- Mo2O3(OH) (P1): ML-r²SCAN+U v_l 6.63 km/s
- ordered In0.5Al0.5Sn (P4/mmm): ML-r2SCAN meta-GGA v_l 3.11 km/s
- Ce3Y4S8 (Cmcm): ML-r2SCAN meta-GGA v_l 5.28 km/s
- CuTaMn4 (R3m): ML-r2SCAN meta-GGA v_l 4.69 km/s